# Machine-learning estimates for real and hypothetical materials

1. Mg0.375Cd0.0625Zn0.5625O/Mg0.125Cd0.25Zn0.625O heterostructure on ZnO(0001): ML-HSE06 + spin-orbit coupling (remark: this method failed a lab check) hole barrier from Mg0.375Cd0.0625Zn0.5625O into Mg0.125Cd0.25Zn0.625O -0.3 eV
2. InAs1−xPx (x = 0.5)/MgSe heterostructure on InP(110): ML-HSE06 + spin-orbit coupling (remark: this method failed a lab check) hole barrier from InAs0.5P0.5 into MgSe 1.8 eV
3. InAs1−xPx (x = 0.8125)/InSb heterostructure on InP(001): ML-HSE06 + spin-orbit coupling (remark: this method failed a lab check) hole barrier from InAs0.1875P0.8125 into InSb -1.4 eV
4. GaAs/Si1−xSnx (x = 0.125) heterostructure on Ge(110): ML-HSE06 + spin-orbit coupling (remark: this method failed a lab check) hole barrier from GaAs into Si0.875Sn0.125 -0.1 eV